These calculated values have been blurred a little, so none is exact

[approximate HSE] HfZrO₄ (Pc), Ti–Sc complex (Ti_Hf–Sc_Hf), alloy with ordered site occupancy: binding energy (positive if they attract) (between neutral defects) = 0.4 eV
[approximate HSE] cubic BN, O–Mg complex (O_N–Mg_B) (remark: at or just beyond a band edge in HSE06): transition level above valence band (0/-2) = 6.23 eV